ML-r2SCAN+rVV10 predicts that Ba2S3 (C2/m, monoclinic) has an estimated band gap of 2.02 eV.

ML-r2SCAN with HSE06 band edges gives Nb on Hf's site in HfOS (P213) (remark: further charges may be stable) a transition level above valence band (0/-1) of 2.60 eV.

ML-r2SCAN+rVV10 predicts that Li3Y2USe6 (C2/m, monoclinic) (temperature: 300) has a mean lattice thermal conductivity with one isotope of each element at 300 K by the Boltzmann equation in r2SCAN of 2.39 W/(m K).

ML-r2SCAN with HSE06 band edges gives Pd3Sn on top of Si (001), with N segregation (remark: this method failed a lab check) an electron barrier of 0.63 eV.

ML-r2SCAN+rVV10 predicts that hexagonal NbSe2 (0001) on top of tetragonal AgYTe2 (001) (remark: this method failed a lab check) has a work of separation of 0.47 J/m².

ML-r2SCAN meta-GGA gives Cd2VO3(AsO4) (P2_12_12_1, orthorhombic) an estimated band gap of 3.18 eV.

ML-r2SCAN meta-GGA predicts that Rb4Re2O9 (P1, triclinic) has an electronic permittivity of 2.64.

ML-r2SCAN+rVV10 predicts that tetragonal Sr4P2O (110) on top of orthorhombic PdP2O6 (010) (remark: this method failed a lab check) has a work of separation of 1.48 J/m².

ML-r2SCAN meta-GGA predicts that Zn in Ag at 400 K has a free energy of segregation to grain boundaries of -0.13 eV.

ML-r2SCAN with hybrid band edges predicts that a-Y2O3 on Ge7Sn (remark: a learned potential made the glass; this method failed a lab check) has an electron barrier of 2.83 eV.

ML-r2SCAN+rVV10 gives CuSi2Ag3Te9Se6 (P1, triclinic) a bulk modulus of 25.6 GPa.

ML-r2SCAN meta-GGA predicts that natisite-type Li2VSiO5 (remark: without LO-TO splitting) has a highest zone-center phonon of 1052 cm⁻¹.

ML-r2SCAN+rVV10 predicts that glassy Al-Zr-La-Hf-O (cation ratio Al:Zr:La:Hf = 43:30:15:12) (remark: a learned potential made the glass) has a Young's modulus of 128 GPa.

ML-r2SCAN meta-GGA predicts that RuAl on Si(001), with segregated La has an interface energy of -0.05 J/m².

ML-HSE06 hybrid DFT predicts that BaB3N3F2 (C2, monoclinic) has an estimated band gap of 5.33 eV.

ML-r2SCAN meta-GGA gives SrRu2O5 (Pm, monoclinic) an estimated band gap of 0.00 eV.

ML-r2SCAN+rVV10 gives YMnSnS3 (Pnma) an electron effective mass of 1.19 electron masses.

ML-r2SCAN meta-GGA predicts that RbAuO2(21-34) surface (R-3m, rhombohedral) (from the bulk band edges) has an ionization energy of 4.55 eV.

ML-r2SCAN+rVV10 gives bilayer CrTaTe4 (remark: this method failed a lab check) a work of separation of 0.352 J/m².

an ML model of a learned potential gives glassy Si-Mg-Ti-O (cation ratio Si:Mg:Ti = 73:16:11) a density of 2.36 g/cm³.

ML-r2SCAN+rVV10 with HSE06 band edges predicts that cubic CaSe (100) contacted by orthorhombic Zr2Se (100), coincidence cell 2 (remark: this method failed a lab check) has an electron barrier of 0.48 eV.

ML-r2SCAN meta-GGA predicts that La4Sb3Te(121) surface (P2/c, monoclinic) has a work function of 3.26 eV.

ML-r2SCAN meta-GGA gives a neutral vacant nitrogen site (Va_N) in La3Pd2Si2N3 (I4/mmm, tetragonal) (nitrogen chemical potential at its upper limit) a formation energy of 2.51 eV.

ML-r2SCAN meta-GGA gives Co2Si on top of diamond (001) an interface energy of 4.09 J/m².